Learned estimates of DFT results for known or invented materials (not first-principles results).

the a-Al2O3/AuCr interface, interfacial oxygen 4.5 nm⁻² was studied in ML-r2SCAN (remark: a learned potential made the glass), where its ideal work of separation with unrelaxed surfaces equals 2.1 J m⁻².
TiAl (101) in contact with MgAl2O4 (001) was studied in ML-r2SCAN+rVV10 with HSE06 band edges, where its Schottky barrier to the conduction band equals 2.7 eV.
the Sn2Zr6C5 (0001) surface (space group R-3m) was studied in ML-r2SCAN+rVV10, where its E_vac − E_F equals 5.2 eV.
orthorhombic Cu3Sn (001) on top of rhombohedral Sr3P2O8 (0001) was studied in ML-r2SCAN+rVV10 (remark: this method failed a lab check), where its ideal work of separation (W_sep) equals 0.5 J m⁻².
Within ML-r2SCAN, GdInS3 (space group Pmc21) is found to have a r2SCAN electronic dielectric constant of 7.1.
Within ML-r2SCAN+rVV10 with HSE06 band edges, fcc Al (100)/trigonal HfS2 (0001) (remark: this method failed a lab check) is found to have a Schottky barrier to the conduction band of 0.2 eV.
The (11-1) surface of Zn12HfTi23O60 (space group Cm) (from the bulk band edges) was studied in ML-r2SCAN, where its ionization potential (IP) equals 7.1 eV.
the Ba0.5Pb0.5Hf0.25Sn0.75O3–LaAlxSc1−xO3 (x = 0.5) heterointerface, pseudomorphic on Sr0.5Pb0.5Sn0.75Ti0.25O3(001) was studied in an ML model of a dielectric-dependent hybrid + spin-orbit coupling (remark: this method failed a lab check), where its VBO (Ba0.5Pb0.5Hf0.25Sn0.75O3 − LaAl0.5Sc0.5O3) equals 0.1 eV.